Source of all values: a machine-learned model estimating the named method's output, not calculations or measurements. Some random noise has been added.

For the pairing energy (energy cost of separating the pair) for neutral defects for a N–Cu defect pair (N_{Ge}–Cu_{Si}) in zinc-blende SiGe (No. 216, an ordered alloy), the estimated DFT-HSE06 value is 2.1 eV.
In estimated DFT-HSE06, the interstitial trapping energy (energy before capture minus energy after, neutral charge states throughout) associated with the ZnV complex in Si-I after capturing the Zr_i defect is 3.34 eV.
Estimated DFT-HSE06 puts the association energy for neutral defects (energy released on pairing) for the complex formed by a Cd substitutional and an Y substitutional in Si at 1.5 eV.
The value we adopt for the estimated DFT-HSE06 total binding energy (neutral cluster relative to all its separate neutral parts, positive if bound) of a monovacancy with two P and one C substituted in its first shell in diamond-cubic Ge (Fd-3m) is 3.01 eV.
The predicted interstitial detachment energy (cost of moving the added interstitial far from the cluster, all species neutral) for diamond cubic Si (Fd-3m) containing one Li atom in an interstitial position attached to a single As3V defect, using estimated DFT-HSE06, is 2.4 eV.
In the case of one B atom in an interstitial position bound to the vacancy-centred Al3V cluster in Si (remark: all defects neutral), the interstitial trapping energy from estimated DFT-HSE06 is 4.60 eV.
As for an Y–Zr defect pair (Y_Ge–Zr_i) in zinc-blende Si0.5Ge0.5 (ordered alloy structure), the pairing energy for neutral pair from neutral constituents (positive if bound) with estimated DFT-HSE06 comes out at 2.65 eV.
Based on estimated DFT-HSE06, the association energy (neutral defects, > 0 is attractive) for a titanium–lithium defect pair (Ti_{i}–Li_{i}) in diamond-cubic germanium is estimated at 1.0 eV.
